Machine-learning estimates, not calculations

MnIr (110) deposited on Zr3AlN (001)
functional: ML-r2SCAN+rVV10
work of separation: 3.91 J/m2

Ir4Si5 (100) deposited on Nd (0001)
functional: ML-r2SCAN+rVV10
work of separation: 3.29 J/m2

TiB (001) deposited on TbTe (100)
functional: ML-r2SCAN+rVV10
work of separation: 2.01 J/m2

LiTl (100) deposited on Sn (100)
functional: ML-r2SCAN+rVV10
work of separation: 1.18 J/m2

Re (0001) on a LiCl (001) (rock salt type) substrate
functional: ML-r2SCAN+rVV10
remark: this method failed a lab check: a work of adhesion's change between two substrates
work of separation: 0.34 J/m2

Ru2Si (001) deposited on AlInN2 (010) [wurtzite (10-10)]
functional: ML-r2SCAN+rVV10
remark: this method failed a lab check: work of separation
work of separation: 2.52 J/m2

TaTe4 (100) deposited on SiO2 (100) (P4_12_12)
functional: ML-r2SCAN+rVV10
remark: this method failed a lab check: work of separation
work of separation: 1.04 J/m2

FeNi3 (111) deposited on MgPdF6 (0001)
functional: ML-r2SCAN+rVV10
remark: this method failed a lab check: work of separation
work of separation: 2.67 J/m2

YAg (110) deposited on ferroelectric orthorhombic HfO2 (110)
functional: ML-r2SCAN+rVV10
remark: this method failed a lab check: work of separation
work of separation: 2.74 J/m2

NbGe2 (0001) deposited on Pt (111)
functional: ML-r2SCAN+rVV10
work of separation: 4.52 J/m2

Al (111) on a Pd2Si (0001) (Fe2P type) substrate
functional: ML-r2SCAN+rVV10
remark: this method has passed no lab check, and failed one on pairs that react
work of separation: 2.84 J/m2

Ni (111) deposited on SrHg (100)
functional: ML-r2SCAN+rVV10
work of separation: 2.49 J/m2

R-3m Al4C3(0001) on F-43m CdTe(111)A
functional: ML-r2SCAN+rVV10
work of separation: 0.38 J/m2

P42/mnm MoO2(001) on I-4 Ti3Ge(110)
functional: ML-r2SCAN+rVV10
work of separation: 3.62 J/m2

PtP2 (110) deposited on GaAs (110)
functional: ML-r2SCAN+rVV10
work of separation: 1.75 J/m2

Ba3As2O8 (0001) deposited on Rb2Se (111)
functional: ML-r2SCAN+rVV10
work of separation: 0.78 J/m2

ZnF2 (110) deposited on Ar (100)
functional: ML-r2SCAN+rVV10
work of separation: 0.13 J/m2

P4/nmm LaSF(101) on I4/mmm Ba2ZrO4(110)
functional: ML-r2SCAN+rVV10
work of separation: 1.13 J/m2

Ta (110) on a PtSi (011) (MnP type) substrate
functional: ML-r2SCAN+rVV10
remark: this method has passed no lab check, and failed one on pairs that react
work of separation: 3.8 J/m2

tetragonal BaTiO3 (110) deposited on CdSiAs2 (110)
functional: ML-r2SCAN+rVV10
work of separation: 1.31 J/m2

Li (111) deposited on B (10-11)
functional: ML-r2SCAN+rVV10
remark: this method failed a lab check: work of separation
work of separation: 3.51 J/m2

Ni3C (01-12) deposited on MgAl2Se4 (0001)
functional: ML-r2SCAN+rVV10
remark: this method failed a lab check: work of separation
work of separation: 0.98 J/m2

NbPd3 (001) deposited on cubic PbTiO3 (100)
functional: ML-r2SCAN+rVV10
remark: this method failed a lab check: work of separation
work of separation: 2.78 J/m2

Cu3Au (100) deposited on Sr3P2O8 (01-12)
functional: ML-r2SCAN+rVV10
remark: this method failed a lab check: work of separation
work of separation: 0.82 J/m2

MoP (10-11) deposited on YbHg (110)
functional: ML-r2SCAN+rVV10
work of separation: 2.69 J/m2

W (110) on an O-ended PtCoO2 (0001) (delafossite type) substrate
functional: ML-r2SCAN+rVV10
remark: this method has passed no lab check, and failed one on pairs that react
work of separation: 4.21 J/m2

hexagonal MoTe2 (0001) deposited on Li2CeP2 (0001)
functional: ML-r2SCAN+rVV10
work of separation: 0.36 J/m2

Pmmn Cu3Al(021) on P6/mmm ThNi2(10-11)
functional: ML-r2SCAN+rVV10
work of separation: 2.88 J/m2

CoGe (100) deposited on GaPO4 (10-10)
functional: ML-r2SCAN+rVV10
remark: this method failed a lab check: work of separation
work of separation: 0.95 J/m2

CuAu (101) deposited on cubic CsPbBr3 (100)
functional: ML-r2SCAN+rVV10
remark: this method failed a lab check: work of separation
work of separation: 0.71 J/m2

Cd (0001) deposited on Nb5N6 (0001)
functional: ML-r2SCAN+rVV10
work of separation: 1.65 J/m2

Mo2N (001) deposited on Nb4N5 (001)
functional: ML-r2SCAN+rVV10
work of separation: 4.21 J/m2